Estimated by a model fitted to DFT

ferroelectric orthorhombic HfO<sub>2</sub>, (Al<sub>Hf</sub> + In<sub>Hf</sub>) complex by estimated HSE -> E<sub>bind</sub> (energy released on pairing) for (Al<sub>Hf</sub>–In<sub>Hf</sub>)<sup>0</sup> from Al<sub>Hf</sub><sup>0</sup> + In<sub>Hf</sub><sup>0</sup> 1.24 eV